Rough figures, taken from calculations and perturbed at random

formula & space group & system & method & remark & result \\
\hline
hexagonal GaN & - & complex of B at a Ga site and B in place of one Ga atom & approximate HSE06 & - & defect-pair binding energy for B_Ga(0) + B_Ga(0) → B_Ga–B_Ga(0) -0.01 eV \\
hexagonal La2O3 & - & complex of the Zr-on-La substitution and the Ge-on-La substitution at nearest-neighbour separation & approximate HSE06 & the host may rearrange around Ge_La–Zr_La(+3) & association energy for Ge_La(+1) + Zr_La(+1) + h⁺ → Ge_La–Zr_La(+3) 0.31 eV \\
bixbyite In2O3 & Ia-3 & complex of substitutional Zr on the In site and the Ga_In substitutional defect at nearest-neighbour separation & approximate HSE06 & - & binding energy of the neutral pair -0.17 eV \\
ZrO2 & - & Hf on the Zr site paired with a Zr vacancy with charge -4, monoclinic & approximate HSE06 & - & kinetic barrier to long-range diffusion (along [0 0 1]) 2.81 eV \\
zinc-blende CdTe & F-43m & As on Te's site next to As on Te's site & approximate HSE06 & a lower state of As_Te–As_Te(+1) may be missing; the host may rearrange around As_Te(+1) & energy gain upon As_Te(0) + As_Te(+1) → As_Te–As_Te(+1) 0.88 eV \\
alpha-Al2O3 & - & C_O-Zr_Al pair & approximate HSE06 & C_O–Zr_Al(-2) is lower with its parts further apart; C_O–Zr_Al(-2) has rearranged away from the named sites; the host may rearrange around C_O–Zr_Al(-2) & transition level above valence band (-1/-2) 7.84 eV \\
HfZrO4 & Pc & La on Hf's site next to Sr on Hf's site, an ordered alloy & approximate HSE06 & the host may rearrange around La_Hf–Sr_Hf(-1) & charge-conserving binding energy for La_Hf(-1) + Sr_Hf(0) → La_Hf–Sr_Hf(-1) 0.04 eV \\
beta-Ga2O3 & - & Mg_Ga-Zn_Ga pair & approximate HSE06 & - & binding energy (Fermi level at mid-gap) -0.79 eV \\
In0.5Ga0.5As, with In and Ga in alternate (001) planes (the real alloy is mostly random) & - & one Si atom in place of a host Ga atom adjacent to a single Ga vacancy & approximate HSE06 & Si_Ga–v_Ga(-2) can rearrange into a lower defect; Si_Ga–v_Ga can rearrange into a lower defect & transition level below conduction band (-1/-2) -0.14 eV \\
monoclinic HfO2 & - & N at an interstitial site with the Ta_Hf substitutional defect as its nearest neighbour & approximate HSE06 & Ta_Hf–N_i can rearrange into a lower defect; N_i(-3) can rearrange into a lower defect; the host may rearrange around N_i(-3); N_i can rearrange into a lower defect & complex binding energy, Ta_Hf(0) + N_i(-3) → Ta_Hf–N_i(-3) 0.19 eV \\
Si2N2O & Cmc21 & cobalt migration by the interstitial mechanism, orthorhombic, charge +1, unpaired electrons: 2 & approximate HSE06 & - & migration barrier (along [0 0 1]) 0.28 eV \\
4H-SiC & - & O atom at an interstitial site beside P replacing a Si atom & approximate HSE06 & - & binding energy (Fermi level at the valence band's top) -0.15 eV \\
zinc-blende BAs & - & As_B substitutional defect and Be on the B sublattice on neighbouring sites & approximate HSE06 & - & transition level for +1/0 relative to the VBM 0.96 eV \\
zinc-blende GaAs & F-43m & nearest-neighbour configuration of a vacant As site and Si on the As sublattice & approximate HSE06 & - & position of the +2/0 level above the VBM 0.4 eV \\
cubic diamond (C) & - & complex of one Sn atom in place of a host C atom and the Be_C substitutional defect at nearest-neighbour separation & approximate HSE06 & - & ε(-1/-2) above the valence band maximum 4.79 eV \\
ZnO & P63mc & interstitial lithium diffusion, wurtzite, charge +1 & approximate r2SCAN & - & activation energy for migration (along [0 0 1]) 0.06 eV \\